crystal; space group; system; theory; remark; result
Cu(F) alloy at 400 K; -; -; ML-r²SCAN; -; grain boundary segregation free energy -1.01 eV
TiV5W2; I4/mmm; -; ML-r²SCAN; -; ΔH_f 0.00 eV/atom
β-Al1.25Ga0.75O3/β-Al0.75Ga1.25O3 on β-Al0.5Ga1.5O3(010); -; -; an ML model of a dielectric-dependent hybrid with spin–orbit coupling; this method failed a lab check; conduction band offset of the second layer with respect to the first layer -0.54 eV
amorphous SiO2/HfO2 with a mixed-oxide dipole layer (75% In, 25% C); -; -; ML-r²SCAN; "a learned potential made the glass; this method failed a lab check; the HfO2 is largely crystalline"; ΔV_th -0.155 V
Ba11AgRhAu6; P-31m; -; ML-r²SCAN; -; ΔH_f -0.54 eV/atom
Hg8Zn3IrO8S4; Cm; -; ML-r2SCAN+rVV10; -; K_0 62 GPa
Sn4Si; C2/c; (312) surface; ML-r²SCAN; -; work function 4.43 eV
Zr3Sc2Sn3Bi4S18; I-42m; -; ML-r2SCAN+rVV10; -; hole effective mass m_p* 1.19 m₀
Hf3V12Pd4Pt3Rh2; P1; -; ML-r²SCAN; -; bulk resistivity at room temperature 118 μΩ cm
V3GeN2; P6_3/mmc; neutral nitrogen vacancy (Vac_{N}), at the N-rich extreme; ML-r²SCAN; -; energy of formation 2.06 eV
ZrS3 monolayer/Cd (0001) interface; -; -; ML-r2SCAN+rVV10; -; unrelaxed W_sep 0.46 J/m²
SrV3O7(100); Pnma; -; ML-r2SCAN+U; -; ionisation energy 4.42 eV
BaNi (010) (Cmcm)/LaSeF (10-10) stack; -; -; ML-r2SCAN+rVV10; this method failed a lab check; work of separation 0.61 J/m²
BiV3O9; C2/c; -; ML-r2SCAN+rVV10; -; predicted band gap E_g 2.73 eV
LiBiGeO4; Pnma; -; ML-DD-r2SCANH with spin-orbit coupling; -; predicted band gap E_g 5.15 eV
interface of KTaO3 with SrZrO3 on a (001) BaSnO3 substrate; -; -; an ML model of a dielectric-dependent hybrid with spin–orbit coupling; this method failed a lab check; conduction band offset of the second layer with respect to the first layer 1.90 eV
CeSCl; P6_3mc; -; ML-r2SCAN+U; -; G 15.8 GPa
ZnP2(010); Pna2_1; from the bulk band edges; ML-HSE; -; ionisation energy 5.41 eV
Mn6IrPt5; P4/mmm; -; ML-r²SCAN; -; K_0 185 GPa
BaCa3La2Sb2O12; P1; -; ML-r²SCAN; -; G 64 GPa
Pd (111)/LaOCl (001) interface; -; -; ML-r2SCAN+rVV10 with HSE06 band edges; -; electron barrier height 2.24 eV
Cu2YGaS4; I-4; -; ML-r2SCAN and r2SCAN+rVV10; -; high-frequency dielectric constant 7.08
a-B0.35Zn0.27Al0.22Ca0.16O1.28; -; -; ML-r2SCAN+rVV10; a learned potential made the glass; gravimetric density 3.33 g cm⁻³
amorphous Mg70Ge30 oxide; -; -; ML-r²SCAN; a learned potential made the glass; static dielectric constant 10.0
interface of HgxCd1−xSe (x = 0.1875) with AlxGa1−xSb (x = 0.625) on a (001) GaSb substrate; -; -; ML-HSE06 with spin–orbit coupling; this method failed a lab check; conduction band offset of the second layer with respect to the first layer 1.38 eV
CsLiRe2SeBr14; P312; -; ML-r2SCAN+rVV10; -; hole effective mass m_p* 7.8 m₀
C11H8N3NiS4; P-1; (001) surface; ML-r2SCAN+rVV10; -; surface energy σ 0.14 J/m²
Mn2FeMo4As2O18; P2_1; -; ML-r2SCAN+U; -; predicted band gap E_g 1.48 eV
La4Si2O7S3; I4_1/amd; substitutional magnesium on the lanthanum site (MgLa), growth conditions giving the lowest defect formation energy; ML-r2SCAN with HSE06 band edges; further charges may be stable; formation energy for E_F in the middle of the band gap 0.91 eV
Al in contact with ZnO (0001); -; -; ML-r²SCAN; -; interfacial energy per unit area (γ_int) -5.81 J/m²
WS2 (0001)/Ta2N (10-10) stack; -; -; ML-r2SCAN+rVV10; this method failed a lab check; work of separation 1.37 J/m²
InSe monolayer/Ir (110) interface; -; -; ML-r2SCAN+rVV10; -; unrelaxed W_sep 2.06 J/m²